Crystal & Symmetry & Case & Method & Remark & Result \\
\hline
SiGe channel with an a-Al0.7Sc0.3O1.29N0.14 dielectric & - & - & ML-r²SCAN with hybrid band edges & a learned potential made the glass; this method failed a lab check & electron barrier 2.07 eV \\
FePd(001) on top of Ti2N(111) & - & - & ML-r²SCAN+rVV10 & this method failed a lab check & work of separation 4.32 J/m² \\
Ta9Nb7C12N6 & P-31m & (2-1-14) surface & ML-r²SCAN & - & work function 3.57 eV \\
Na3Ca3Al3Zn11S20 & P-1 & - & ML-G0W0 with spin-orbit coupling & - & estimated band gap 4.13 eV \\